KCaC2NO6 has an ML-estimated highest Raman-active frequency of approximately 1900 cm^-1.
Assume the ML-estimated highest phonon frequency of Fe3 Gd3 O5 P3 Si1 is 631 cm-1.